tetragonal Zn₂SnSe₄ in I4̄, point defect Al_Zn; ML-r2SCAN+rVV10 with HSE06 band edges (remark: further charges may be stable); transition level above valence band (+1/0): 1.72 eV
hexagonal Nd₅Co₂₁B₄ in P6/mmm; ML-r2SCAN, from the Fermi surface; mean plasma frequency: 2.39 eV
amorphous InSe (atomic ratio In:Se = 45:55); ML-r2SCAN+rVV10 (remark: a learned potential made the glass); formation energy: -0.56 eV/atom
amorphous Hf₂₀.₈Al₈.₉Si₇.₄O₄₈.₃N₁₄.₄; ML-r2SCAN+rVV10 (remark: a learned potential made the glass); Young's modulus: 149 GPa